Machine-learning estimates for known or invented materials (not calculations):

Within ML-r²SCAN, Ru3S2O4 (No. 205) (temperature: 300) is found to have a direction-averaged phonon thermal conductivity of the isotopically pure crystal at room temperature from the Boltzmann transport equation with r2SCAN of 17 W m⁻¹ K⁻¹. ScGa3HO5 (No. 12) (temperature: 300) was studied in ML-r²SCAN, where its direction-averaged phonon thermal conductivity of the isotopically pure crystal at room temperature from the Boltzmann transport equation with r2SCAN equals 10 W m⁻¹ K⁻¹. Within ML-r²SCAN, the aluminum indium rhodium fluoride Al2In5Rh3F30 (No. 148) is found to have a direction-averaged phonon thermal conductivity of the isotopically pure crystal at room temperature from the Boltzmann transport equation with r2SCAN of 4 W m⁻¹ K⁻¹. Within ML-r2SCAN+U, the magnesium vanadium nickel fluoride Mg2VNiF8 (No. 205) (at 300 K) is found to have a lattice thermal conductivity κl in the absence of isotopic disorder of 8 W m⁻¹ K⁻¹. Ag2GaBS4 (No. 82) was studied in ML-r²SCAN, where its direction-averaged phonon thermal conductivity of the isotopically pure crystal at room temperature from the Boltzmann transport equation with r2SCAN equals 1.0 W m⁻¹ K⁻¹. Within ML-r²SCAN, RhSbP (No. 14) (at 300 K) is found to have a lattice thermal conductivity κl in the absence of isotopic disorder of 27 W m⁻¹ K⁻¹. the silver magnesium tin sulfide Ag2MgSnS4 (No. 111) (at 300 K) was studied in ML-r2SCAN+rVV10, where its lattice thermal conductivity κl in the absence of isotopic disorder equals 1.0 W m⁻¹ K⁻¹. sodium cobalt silicate (Na2CoSiO4) (No. 15) (at 300 K) was studied in ML-r2SCAN+U, where its lattice thermal conductivity κl in the absence of isotopic disorder equals 2.7 W m⁻¹ K⁻¹. Within ML-r²SCAN, fresnoite-type K2V3O8 is found to have a direction-averaged phonon thermal conductivity of the isotopically pure crystal at room temperature from the Boltzmann transport equation with r2SCAN of 0.9 W m⁻¹ K⁻¹. the tin titanium sulfide Sn7TiS16 (No. 71) was studied in ML-r²SCAN, where its direction-averaged phonon thermal conductivity of the isotopically pure crystal at room temperature from the Boltzmann transport equation with r2SCAN equals 5 W m⁻¹ K⁻¹. Within ML-r2SCAN+U, the magnesium tin tungsten oxide MgSnW2O8 (No. 1) (at 300 K) is found to have a lattice thermal conductivity κl in the absence of isotopic disorder of 1.6 W m⁻¹ K⁻¹. AlIn5As4P2 (No. 4) (at 300 K) was studied in ML-r2SCAN+rVV10, where its lattice thermal conductivity κl in the absence of isotopic disorder equals 18 W m⁻¹ K⁻¹. the potassium thallium selenide KTlSe3 (No. 36) (at 300 K) was studied in ML-r2SCAN+rVV10, where its lattice thermal conductivity κl in the absence of isotopic disorder equals 0.5 W m⁻¹ K⁻¹. the yttrium magnesium iron sulfide Y4Mg10Fe3S19 (No. 2) (temperature: 300) was studied in ML-r2SCAN+rVV10, where its direction-averaged phonon thermal conductivity of the isotopically pure crystal at room temperature from the Boltzmann transport equation with r2SCAN equals 2.0 W m⁻¹ K⁻¹. the potassium copper aluminum bromide KCuAlBr6 (No. 5) (at 300 K) was studied in ML-r²SCAN, where its lattice thermal conductivity κl in the absence of isotopic disorder equals 0.4 W m⁻¹ K⁻¹. Within ML-r2SCAN+rVV10, the cesium rubidium tantalum telluride Cs2RbTaTe4 (No. 121) (temperature: 300) is found to have a direction-averaged phonon thermal conductivity of the isotopically pure crystal at room temperature from the Boltzmann transport equation with r2SCAN of 0.28 W m⁻¹ K⁻¹.